Properties predicted by machine learning for real and hypothetical materials:

ML-r2SCAN predicts that monoclinic AuMo2Hf2LaN28 in #15 has a highest Γ-point LO phonon wavenumber of 2192 cm-1.